Calculated results with some random noise added

According to approximate HSE06, a silicon atom occupying a hafnium lattice site next to a fluorine atom occupying an oxygen lattice site in monoclinic HfO₂ has an E_c − ε(+/0) of 1.06 eV. According to approximate HSE06, a gallium atom occupying a hafnium lattice site next to a fluorine atom occupying an oxygen lattice site in ordered Hf₀.₅Zr₀.₅O₂ in No. 7 (chemically ordered alloy) (remark: the host may rearrange around F_O–Ga_Hf(-2)) has an E_c − ε(0/2−) of 0.47 eV.